ML-r2SCAN gives MgNiSn2As4 (C2, no. 5) an estimated ∂E_g/∂(ln V) of -1.90 eV.